formula & symmetry & case & method & total energy change on exchanging the positions of two nearby atoms [eV] \\
\hline
cubic Al$_8$As$_7$P & F$\bar{4}$3m, No. 216 & paired As-on-Al and Al-on-As antisites, charge: 0 & ML-r2SCAN+rVV10 & 3.29 \\